Rough figures, taken from calculations and perturbed at random.

Turning to a tungsten–strontium defect pair (W$_{Hf}$–Sr$_{Hf}$) in HfZrO$_4$ (Pc, alloy with ordered site occupancy) (remark: some electrons of Sr_Hf–W_Hf(-5) may be the host's own; Sr_Hf–W_Hf(-5) may not be converged; some electrons of W_Hf(-3) may be the host's own), the approximate HSE06 pairing energy for (Sr$_{Hf}$–W$_{Hf}$)[-5] formed from Sr$_{Hf}$[-2] + W$_{Hf}$[-3] (isolated defects minus complex) amounts to about -0.5 eV.
Entry for a hydrogen–nitrogen defect pair (H$_{i}$–N$_{O}$) in sinoite (Si$_2$N$_2$O): approximate r²SCAN pairing energy for (N$_{O}$–H$_{i}$)[+1] formed from N$_{O}$[0] + H$_{i}$[+1] (isolated defects minus complex) = -0.12 eV.
Result for a vacancy–zinc defect pair (V$_{In}$–Zn$_{In}$) in bixbyite In$_2$O$_3$ (remark: the host may rearrange around Zn_In–v_In(+2); the host may rearrange around Zn_In(+1); v_In(+2) can rearrange into a lower defect; the host may rearrange around v_In(+2)), approximate HSE06 level, pairing energy for Fermi level at the host's own trapped hole's level (isolated defects minus complex): 0.66 eV.
The pairing energy for (Al$_{Hf}$–N$_{O}$)[-2] formed from Al$_{Hf}$[-1] + N$_{O}$[-1] (isolated defects minus complex) for Al on Hf's site next to N on O's site in HfO2 (Pca21), according to approximate PBE0, is -0.6 eV.
Entry for the gallium–vacancy pair (V$_{Si}$–Ga$_{Si}$) in diamond cubic Si (Fd-3m): approximate HSE06 pairing energy for (Ga$_{Si}$–V$_{Si}$)[0] formed from Ga$_{Si}$[-1] + V$_{Si}$[+1] (isolated defects minus complex) = about 1.29 eV.
